Estimates for ideal, clean interfaces

* orthorhombic IrGe (011) deposited on tetragonal MgF<sub>2</sub> (110): ML-estimated r2SCAN+rVV10 (remark: this method failed a lab check: work of separation) work of separation 0.45 J/m²
* hexagonal ZrNi<sub>3</sub> (0001) deposited on tetragonal Pt<sub>2</sub>Si (101): ML-estimated r2SCAN+rVV10 work of separation 3.46 J/m²
* Pm-3m LuMg(100) on C2/m CoGe(110): ML-estimated r2SCAN+rVV10 work of separation 3.58 J/m²
* orthorhombic MoP<sub>2</sub> (021) deposited on tetragonal Ba<sub>2</sub>ZrS<sub>4</sub> (001): ML-estimated r2SCAN+rVV10 (remark: this method failed a lab check: work of separation) work of separation 0.72 J/m²
* TiAl(101) on MoO2(−101) (tugarinovite structure): ML-estimated r2SCAN+rVV10 (remark: this method has passed no lab check, and failed one on pairs that react) work of separation 3.23 J/m²
* cubic YbIn (110) deposited on monoclinic Y<sub>2</sub>MoO<sub>6</sub> (110): ML-estimated r2SCAN+rVV10 (remark: this method failed a lab check: work of separation) work of separation 1.61 J/m²
* monoclinic HfTe<sub>3</sub> (001) deposited on tetragonal Mg<sub>2</sub>NF (001): ML-estimated r2SCAN+rVV10 (remark: this method failed a lab check: work of separation) work of separation 0.52 J/m²
* tetragonal TaAs (101) deposited on cubic Yb (111): ML-estimated r2SCAN+rVV10 work of separation 2.78 J/m²
* I4/mmm NbPd3(001) on Cmcm YGe3(010): ML-estimated r2SCAN+rVV10 work of separation 4.83 J/m²
* tetragonal Ba<sub>2</sub>ZnN<sub>2</sub> (110) deposited on tetragonal AgInS<sub>2</sub> (101): ML-estimated r2SCAN+rVV10 work of separation 1.41 J/m²
* P6/mmm NdGa2(10-12) on Fm-3m TiC(100): ML-estimated r2SCAN+rVV10 work of separation 2.15 J/m²
* Fd-3m YRh2(111) on Pm-3m VIr3(100): ML-estimated r2SCAN+rVV10 work of separation 4.46 J/m²
* cubic NaBr (110) deposited on cubic PtP<sub>2</sub> (110): ML-estimated r2SCAN+rVV10 work of separation 0.62 J/m²
* orthorhombic Ba<sub>5</sub>Sb<sub>4</sub> (100) deposited on cubic MgO (100): ML-estimated r2SCAN+rVV10 work of separation 0.43 J/m²
* orthorhombic Sr<sub>3</sub>Sn<sub>2</sub>O<sub>7</sub> (100) deposited on tetragonal SrHBr (001): ML-estimated r2SCAN+rVV10 work of separation 0.43 J/m²
* rhombohedral Ni<sub>3</sub>C (10-14) deposited on cubic LuPd (100): ML-estimated r2SCAN+rVV10 work of separation 4.36 J/m²
* RuAl (110)/NiSi (210): ML-estimated r2SCAN+rVV10 (remark: this method has passed no lab check, and failed one on pairs that react) work of separation 3.74 J/m²
* hexagonal ScTe (10-10) deposited on orthorhombic YGe (001): ML-estimated r2SCAN+rVV10 work of separation 0.71 J/m²
* Pnma NiGe(011) on P-62m TaN(10-10): ML-estimated r2SCAN+rVV10 work of separation 3.24 J/m²
* monoclinic Nb<sub>6</sub>C<sub>5</sub> (11-1) deposited on cubic LaZn (110): ML-estimated r2SCAN+rVV10 work of separation 3.2 J/m²
* Cmcm ZrSi(010) on Pca21 HfO2(110): ML-estimated r2SCAN+rVV10 (remark: this method failed a lab check: work of separation) work of separation 1.52 J/m²
* cubic TiRe (111) deposited on hexagonal NbB<sub>2</sub> (10-11): ML-estimated r2SCAN+rVV10 work of separation 4.15 J/m²
* P-3m1 HfS2(0001) on Pnma GdScO3(100): ML-estimated r2SCAN+rVV10 work of separation 0.47 J/m²
* orthorhombic V<sub>3</sub>B<sub>4</sub> (001) deposited on tetragonal SmSF (001): ML-estimated r2SCAN+rVV10 (remark: this method failed a lab check: work of separation) work of separation 2.1 J/m²
* Pm-3m Ti3AlC(110) on Pm-3m NdZn(110): ML-estimated r2SCAN+rVV10 work of separation 2.96 J/m²
* cubic CoGa (110) deposited on cubic Al (100): ML-estimated r2SCAN+rVV10 work of separation 2.87 J/m²
* Ni (001)/Ta<sub>2</sub>O<sub>5</sub> (111): ML-estimated r2SCAN+rVV10 (remark: this method failed a lab check: a work of adhesion's change between two substrates) work of separation 1.66 J/m²
* Ag(001) on LaScO3(100) (orthorhombic perovskite structure): ML-estimated r2SCAN+rVV10 (remark: this method failed a lab check: a work of adhesion's change between two substrates) work of separation 0.93 J/m²
* Pnma NaMgF3(101) on Pmc21 AlGaN2(100) [wurtzite (11-20)]: ML-estimated r2SCAN+rVV10 work of separation 1.95 J/m²
* cubic Sc<sub>3</sub>InN (110) deposited on tetragonal Sm<sub>2</sub>O<sub>2</sub>Te (103): ML-estimated r2SCAN+rVV10 (remark: this method failed a lab check: work of separation) work of separation 1.73 J/m²
* monoclinic Pt<sub>5</sub>Se<sub>4</sub> (001) deposited on orthorhombic Pd<sub>3</sub>B (001): ML-estimated r2SCAN+rVV10 work of separation 1.69 J/m²
* In(101) on Ga2O3(100) (β-gallia structure): ML-estimated r2SCAN+rVV10 (remark: this method failed a lab check: a work of adhesion's change between two substrates) work of separation 0.48 J/m²